These calculated values have been blurred a little, so none is exact

| crystal | symmetry | case | theory | remark | result |
|---|---|---|---|---|---|
| baddeleyite (ZrO2) | - | F at the O position complexed with the F interstitial | approximate HSE06 | F_O–F_i can rearrange into a lower defect; the host may rearrange around F_i(0); F_i can rearrange into a lower defect | binding energy (positive if they attract) (between neutral defects) 4.01 eV |
| 4H-SiC | P63mc | Al on Si's site next to interstitial C | approximate HSE06 | - | binding energy (positive if they attract) (Al_Si(-1) + C_i(0) → Al_Si–C_i(-1)) 0.48 eV |